Surrogate-model predictions for possibly hypothetical materials (not first-principles results)

ML-r²SCAN+rVV10 run on cubic NaBr (110) on monoclinic YTaO4 (001), fit 4 finished: interface dipole = -0.87 eV
ML-r²SCAN+rVV10 run on fcc Au (111) on tetragonal CuGaS2 (110) finished: interface dipole = 0.17 eV
ML-r²SCAN+rVV10 run on tetragonal Ba2ZrO4 (001) on tetragonal GeO2 (110) finished: interface dipole = -1.74 eV
ML-r²SCAN+rVV10 run on hexagonal Ru (0001) on rhombohedral RbTbS2 (10-14) finished: interface dipole = 2.48 eV
ML-r²SCAN+rVV10 run on body-centered tetragonal In (001) on rhombohedral SrCN2 (11-20) finished: interface dipole = 1.54 eV
ML-r²SCAN+rVV10 run on δ-NbN (100) on hexagonal AlN (11-20) finished: interface dipole = -0.84 eV
ML-r²SCAN+rVV10 run on P6/mmm TaB2(10-11) on R-3m KPrO2(0001) finished: interface dipole = 2.85 eV
ML-r²SCAN+rVV10 run on orthorhombic CaCl2 (010) on cubic Dy2O3 (110) finished: interface dipole = 2.41 eV
ML-r²SCAN+rVV10 run on hexagonal Ta2AlC (0001) on tetragonal Zr3GeO8 (101) finished: interface dipole = 2.40 eV
ML-r²SCAN+rVV10 run on rutile IrO2 (110) on cubic BaSnO3 (100), fit 3 finished: interface dipole = 1.44 eV
ML-r²SCAN+rVV10 run on AlB2-type ThNi2 (10-10) on tetragonal SnO2 (100), fit 2 finished: interface dipole = -1.80 eV
ML-r²SCAN+rVV10 run on orthorhombic GeSe (001) on hexagonal WS2 (0001) finished: interface dipole = -0.01 eV
ML-r²SCAN+rVV10 run on cubic RuSi (100) on tetragonal Bi2O2Se (112) finished: interface dipole = 0.63 eV
ML-r²SCAN+rVV10 run on hexagonal CdS (10-10) on orthorhombic LaScO3 (111) finished: interface dipole = 1.64 eV
ML-r²SCAN+rVV10 run on rock-salt NdN (100) on cubic ZnSe (100) finished: interface dipole = -1.76 eV
ML-r²SCAN+rVV10 run on P63mc GaN(10-10) on Pnma Sr2Ge(100) finished: interface dipole = 2.10 eV